Estimates for ideal, clean interfaces

According to ML-estimated r2SCAN+rVV10, Rh(001) on a WC-terminated W<sub>2</sub>C(110) (ζ-Fe2N structure) substrate (remark: this method has passed no lab check, and failed one on pairs that react) has an interface separation energy of 5.17 J m-2.
According to ML-estimated r2SCAN+rVV10, Fd-3m LiGa(111) on P-3m1 Er2O2Se(0001) (remark: this method failed a lab check: work of separation) has a work of separation per unit area of 0.84 J m-2.
According to ML-estimated r2SCAN+rVV10, CrB<sub>4</sub>(101) [Pnnm] with a ScGe<sub>2</sub>(010) [Cmcm] overlayer has a work of separation per unit area of 3.13 J m-2.
At the ML-estimated r2SCAN+rVV10 level, CaWO<sub>4</sub>(112) [I4<sub>1</sub>/a] with a V<sub>3</sub>Sb(110) [Pm-3n] overlayer (remark: this method failed a lab check: work of separation) shows a work of separation per unit area of 2.25 J m-2.
At the ML-estimated r2SCAN+rVV10 level, K(110) on a CaWO<sub>4</sub>(112) (scheelite structure) substrate (remark: this method failed a lab check: a work of adhesion's change between two substrates) shows an interface separation energy of 0.64 J m-2.
According to ML-estimated r2SCAN+rVV10, Pt<sub>3</sub>Te<sub>4</sub>(0001) [R-3m] with a Ta<sub>2</sub>Se(001) [P4/nmm] overlayer has a work of separation per unit area of 0.47 J m-2.
According to ML-estimated r2SCAN+rVV10, YCuO<sub>2</sub>(11-22) [P6<sub>3</sub>/mmc] with a CoPt(001) [P4/mmm] overlayer (remark: this method failed a lab check: work of separation) has a work of separation per unit area of 1.65 J m-2.
According to ML-estimated r2SCAN+rVV10, MoP<sub>2</sub>(111) [Cmc2<sub>1</sub>] with a LaCu<sub>2</sub>(10-11) [P6/mmm] overlayer has a work of separation per unit area of 2.65 J m-2.
According to ML-estimated r2SCAN+rVV10, TiTc(100) [Pm-3m] with a CuTe(001) [Pmmn] overlayer has a work of separation per unit area of 2.11 J m-2.
According to ML-estimated r2SCAN+rVV10, Fe(110) on MoO2(100) (tugarinovite structure) (remark: this method has passed no lab check, and failed one on pairs that react) has an interface separation energy of 2.62 J m-2.
At the ML-estimated r2SCAN+rVV10 level, RuAl(110) on TiSi-ended Ti5Si3(10−11) (Mn5Si3 structure) (remark: this method has passed no lab check, and failed one on pairs that react) shows an interface separation energy of 3.67 J m-2.
At the ML-estimated r2SCAN+rVV10 level, Ni<sub>3</sub>N(11-21) [P6<sub>3</sub>22] with a Ni<sub>2</sub>B(211) [I4/mcm] overlayer shows a work of separation per unit area of 3.91 J m-2.
According to ML-estimated r2SCAN+rVV10, Al3Sc(111) on TiO2(110) (rutile structure) (remark: this method failed a lab check: a work of adhesion's change between two substrates) has an interface separation energy of 1.83 J m-2.
According to ML-estimated r2SCAN+rVV10, ZrC(100) [Fm-3m] with an In(101) [I4/mmm] overlayer has a work of separation per unit area of 1.52 J m-2.
According to ML-estimated r2SCAN+rVV10, ZrO<sub>2</sub>(110) [P2<sub>1</sub>/c] with a RbNdO<sub>2</sub>(0001) [R-3m] overlayer has a work of separation per unit area of 0.43 J m-2.
According to ML-estimated r2SCAN+rVV10, Pb<sub>3</sub>O<sub>4</sub>(100) [Pbam] with a TaP(101) [I4<sub>1</sub>md] overlayer (remark: this method failed a lab check: work of separation) has a work of separation per unit area of 2.6 J m-2.
According to ML-estimated r2SCAN+rVV10, Sn(100) [I4<sub>1</sub>/amd] with a LiTl(100) [Pm-3m] overlayer has a work of separation per unit area of 1.18 J m-2.
According to ML-estimated r2SCAN+rVV10, Nb<sub>3</sub>Sn(100) [Pm-3n] with a Ti<sub>3</sub>Ge(110) [I-4] overlayer has a work of separation per unit area of 3.4 J m-2.
At the ML-estimated r2SCAN+rVV10 level, Cmcm YSi(010) on P63/mmc Ru(0001) shows a work of separation per unit area of 3.01 J m-2.
According to ML-estimated r2SCAN+rVV10, Cmcm Hf3AlN(021) on Pm-3m TlBr(110) (remark: this method failed a lab check: work of separation) has a work of separation per unit area of 1.21 J m-2.
According to ML-estimated r2SCAN+rVV10, Sr<sub>3</sub>V<sub>2</sub>O<sub>8</sub>(0001) [R-3m] with a Cu(111) [Fm-3m] overlayer (remark: this method failed a lab check: work of separation) has a work of separation per unit area of 0.63 J m-2.
At the ML-estimated r2SCAN+rVV10 level, P63/mmc VP(10-10) on Fm-3m TbN(100) (remark: this method failed a lab check: work of separation) shows a work of separation per unit area of 1.42 J m-2.
According to ML-estimated r2SCAN+rVV10, Pm-3m RuAl(111) on P4/mbm Hf3Si2(110) has a work of separation per unit area of 5.63 J m-2.
At the ML-estimated r2SCAN+rVV10 level, Mo<sub>2</sub>GaC(0001) [P6<sub>3</sub>/mmc] with a LaPb<sub>3</sub>(100) [Pm-3m] overlayer shows a work of separation per unit area of 2.92 J m-2.
According to ML-estimated r2SCAN+rVV10, LaAlO<sub>3</sub>(01-12) [R-3c] with an YSi<sub>2</sub>(001) [I4<sub>1</sub>/amd] overlayer (remark: this method failed a lab check: work of separation) has a work of separation per unit area of 1.64 J m-2.
At the ML-estimated r2SCAN+rVV10 level, ScAuSn(110) [F-43m] with an InTe(110) [Fm-3m] overlayer (remark: this method failed a lab check: work of separation) shows a work of separation per unit area of 1.75 J m-2.
At the ML-estimated r2SCAN+rVV10 level, Zn(0001) on a ZrN(001) (rock salt structure) substrate (remark: this method has passed no lab check, and failed one on pairs that react) shows an interface separation energy of 1.7 J m-2.
According to ML-estimated r2SCAN+rVV10, Al<sub>3</sub>Sc(111) on a MoSi-terminated Mo<sub>3</sub>Si(001) (A15 structure) substrate (remark: this method has passed no lab check, and failed one on pairs that react) has an interface separation energy of 3.16 J m-2.
At the ML-estimated r2SCAN+rVV10 level, P63/mmc Ti3SiC2(0001) on P21/c Sr2B2O5(100) (remark: this method failed a lab check: work of separation) shows a work of separation per unit area of 1.16 J m-2.
At the ML-estimated r2SCAN+rVV10 level, CoAl(110) on Sr-ended SrMoO3(001) (cubic perovskite structure) (remark: this method has passed no lab check, and failed one on pairs that react) shows an interface separation energy of 1.28 J m-2.
According to ML-estimated r2SCAN+rVV10, Fm-3m ZrC(100) on Cmcm CaTi2O4(021) has a work of separation per unit area of 2.52 J m-2.
At the ML-estimated r2SCAN+rVV10 level, AlInP<sub>2</sub>(100) [P-4m2] [zincblende (110)] with a LiC(101) [Immm] overlayer shows a work of separation per unit area of 0.67 J m-2.